Machine-learning estimates, not calculations

{"compound": "4H-SiC", "system": "interstitial N beside Sc in place of one Si atom", "method": "ML-HSE06", "association energy for Sc_Si(-1) + N_i(+1) → Sc_Si–N_i(0) [eV]": 1.2}
{"compound": "wurtzite GaN", "system": "O_i defect and the Ga vacancy on neighbouring sites", "method": "estimated HSE06", "binding energy (positive if they attract) (v_Ga(0) + O_i(0) → v_Ga–O_i(0)) [eV]": 2.42}
{"compound": "Hf0.5Zr0.5O2 in hafnia's polar orthorhombic form, with Hf and Zr in alternate (001) planes", "system": "fluorine in place of one oxygen atom next to indium in place of one zirconium atom", "method": "surrogate HSE06", "binding energy at E_F = the conduction band's bottom [eV]": 0.68}
{"compound": "monoclinic HfO2", "system": "nearest-neighbour configuration of the Be_i defect and an interstitial N atom", "method": "estimated HSE06", "binding energy of the complex formed via Be_i(0) + N_i(-3) → Be_i–N_i(-3) [eV]": 0.63}
{"compound": "hafnon, HfSiO4", "system": "F on the O sublattice next to a single Cu atom replacing Si", "method": "surrogate HSE06", "remark": "shallow levels aren't counted", "thermodynamic +1/0 level above the valence band [eV]": 1.1}
{"compound": "α-Al2O3", "space_group": "R-3c", "system": "Ni on Al's site next to Ta on Al's site", "method": "surrogate HSE06", "remark": "shallow levels aren't counted", "energy of the +1/0 transition above the valence band top [eV]": 5.04}
{"compound": "monoclinic ZrO2", "space_group": "P21/c", "system": "Mn_Zr-V_O complex", "method": "ML-predicted HSE06", "pair binding energy (Mn_Zr(+1) + v_O(+2) → Mn_Zr–v_O(+3)) [eV]": 0.06}
{"compound": "wurtzite AlN", "system": "+5 state of interstitial Bi", "method": "estimated r2SCAN", "kinetic barrier to long-range diffusion [eV]": 2.88}
{"compound": "diamond cubic Si", "system": "substitutional niobium on the silicon sublattice next to a sodium interstitial", "method": "surrogate HSE06", "remark": "shallow levels aren't counted", "+1/0 ionization level above the VBM [eV]": 1.04}
{"compound": "α-quartz SiO2", "space_group": "P3221", "system": "B_Si-V_Si complex", "method": "ML-predicted HSE06", "remark": "shallow levels aren't counted", "transition level above valence band (-1/-2) [eV]": 4.82}